About these data: all values are estimated by a machine-learned model of the named method and are neither calculated nor measured. Some random noise has been added.

Result for a Ni–H defect pair (Ni_Ge–H_Ge) in Ge, ML-DFT-HSE06 level, binding energy E_b for neutral pair from neutral constituents (positive = bound): about 0.71 eV.
Evaluating the binding energy (positive if they attract) (between neutral defects) for the Ta–Hf complex (Taᵢ–Hfᵢ) in Si (elemental silicon) with ML-DFT-HSE06 gives about 1.39 eV.
Applied to diamond-cubic Ge (Fd-3m) containing the Li interstitial attached to a monovacancy with two Ga substituted in its first shell (remark: all defects neutral), ML-DFT-HSE06 gives the binding energy of the added interstitial as 1.0 eV.
The ML-DFT-r2SCAN prediction for the dopant segregation energy of a single Hf interstitial sitting between the NbGe$_2$ film and the Si(110) surface (remark: an idealized interface) is -2.5 eV.
